Estimates, from a fitted model

Each compound, then its ML-estimated longitudinal acoustic velocity [km/s]
Ba2GaNaSe4 is 3.4
Ca(HS)2 is 4.4
Ba2ErBiTe5 is 3.0
CsW3S3 is 3.0
TiSbPt is 4.4
NaCl0.9F0.1 is 4.6
Tb0.95Yb0.05AgZnAs2 is 4.1
Ca4Zr3S10 is 5.8
B4SnS7 is 5.6
Ag2Se0.04O0.96 is 3.4
Ag0.8Cu0.2 is 3.8
Mn12Al3Si4 is 6.6
K0.9Li0.1F is 4.6
Ba0.92Ni4Sn8.91Sb3.09 is 4.2
Tb2B2Ru is 5.1
Co2MnSn0.88Sb0.12 is 5.5
manganese disilicide (MnSi2) is 8
Ti0.6Zr0.4N0.96 is 9
AlIn3O6 is 6.6
Li3SbSe4 is 3.2
Mn1.8Pt0.2GeO4 is 6.0
Ti2SiSe is 6.4
VFe2 is 6.1
Fe3Te is 4.1